# Predictions of a model fitted to DFT for real and hypothetical materials (not calculations)

Calculations on Nb on the Mg site (NbMg) in trigonal ZnMgPoS (space group P3m1) with ML-DD-RSH-CAM (remark: further charges may be stable) yield a transition level above valence band (+1/0) of 0.9 eV.
Calculations on Br on the Se site (BrSe) in tetragonal AlGaCu2Se4 (space group I-42m) with ML-HSE06 (remark: further charges may be stable) yield a transition level above valence band (+1/0) of 1.3 eV.
Calculations on Fe on the Mg site (FeMg) in trigonal Al2Mg2Se5 (space group P-3m1) with ML-r²SCAN+rVV10 with HSE06 band edges (remark: further charges may be stable) yield a transition level above valence band (+1/0) of 0.8 eV.
Calculations on a native Fe interstitial (Fe_i) in cubic Fe2ZnO4 (space group Fd-3m) with ML-DD-RSH-CAM (remark: further charges may be stable) yield a transition level above valence band (+1/0) of 4.0 eV.
With ML-HSE06, we obtain for a native S interstitial (S_i) in monoclinic KSbS3 (space group P2_1) (remark: further charges may be stable) a transition level above valence band (+1/0) of 0.5 eV.
Calculations on interstitial H in CaBi6V4O20 (space group P-1) with ML-r²SCAN with HSE06 band edges (remark: further charges may be stable) yield a transition level above valence band (+1/0) of 2.8 eV.
Calculations on W on the Nb site (W_Nb) in tetragonal VNbCu6Te8 (space group P-42m) with ML-r²SCAN+rVV10 with HSE06 band edges (remark: further charges may be stable) yield a transition level above valence band (+1/0) of 0.9 eV.
Calculations on Al on the Zn site (AlZn) in tetragonal Ga2ZnGeN4 (space group I-42m) with ML-r²SCAN with HSE06 band edges (remark: further charges may be stable) yield a transition level above valence band (+1/0) of 3.0 eV.
With ML-HSE06, we obtain for a native Nb interstitial (Nb_i) in monoclinic Nb3KO8 (space group P2_1/c) (remark: further charges may be stable) a transition level above valence band (+1/0) of 3.9 eV.
With ML-r²SCAN with HSE06 band edges, we obtain for H in an interstitial position (H_i) in monoclinic Y4C7 (space group P2_1/c) (remark: further charges may be stable) a transition level above valence band (+1/0) of 0.8 eV.
Calculations on F on the O site (FO) in rhombohedral ScCuO2 (space group R-3m) with ML-r²SCAN with HSE06 band edges (remark: further charges may be stable) yield a transition level above valence band (+1/0) of 2.7 eV.
With ML-DD-RSH-CAM, we obtain for N on the Sb site (NSb) in rhombohedral CuSbS3 (space group R-3) (remark: further charges may be stable) a transition level above valence band (+1/0) of 0.5 eV.
Calculations on N on Ga's site in Mg2GaAsN4 (space group P2) with ML-HSE06 (remark: further charges may be stable) yield a transition level above valence band (+1/0) of 1.4 eV.
With ML-HSE06, we obtain for H in an interstitial position (H_i) in monoclinic BiAgYbFr3F12 (space group C2/c) (remark: further charges may be stable) a transition level above valence band (+1/0) of 1.7 eV.
Calculations on Sb on the Se site (SbSe) in monoclinic ZrSe3 (space group P2_1/m) with ML-r²SCAN+rVV10 with HSE06 band edges (remark: further charges may be stable) yield a transition level above valence band (+1/0) of 0.4 eV.
With ML-r²SCAN with HSE06 band edges, we obtain for F vacancy in KNiF5 (space group Pna21) (remark: further charges may be stable) a transition level above valence band (+1/0) of 1.3 eV.
Calculations on N on the S site (NS) in cubic Be26GeS27 (space group F-43m) with ML-DD-RSH-CAM (remark: further charges may be stable) yield a transition level above valence band (+1/0) of 0.1 eV.
With ML-HSE06, we obtain for Mo on the Al site (MoAl) in tetragonal AlN (space group P4_2/mnm) (remark: further charges may be stable) a transition level above valence band (+1/0) of 3.2 eV.
Calculations on Al on the Mg site (AlMg) in tetragonal MgSiP2 (space group I-42d) with ML-HSE06 (remark: further charges may be stable) yield a transition level above valence band (+1/0) of 2.0 eV.
With ML-HSE06, we obtain for antisite Se on the Mg sublattice (SeMg) in hexagonal MgSe (space group P6_3mc) (remark: further charges may be stable) a transition level above valence band (+1/0) of 1.0 eV.
With ML-r²SCAN with HSE06 band edges, we obtain for As on the Ge site (AsGe) in triclinic Ge3Si13 (space group P1) (remark: further charges may be stable) a transition level above valence band (+1/0) of 1.1 eV.
Calculations on H in an interstitial position (H_i) in tetragonal MoBe15S16 (space group I-42m) with ML-DD-RSH-CAM (remark: further charges may be stable) yield a transition level above valence band (+1/0) of 1.3 eV.
With ML-HSE06, we obtain for a native Y interstitial (Y_i) in rhombohedral InY3O6 (space group R-3) (remark: further charges may be stable) a transition level above valence band (+1/0) of 4.4 eV.
Calculations on Cl on S's site in Ag6MgS4 (space group P42/nmc) with ML-DD-RSH-CAM (remark: further charges may be stable) yield a transition level above valence band (+1/0) of 1.7 eV.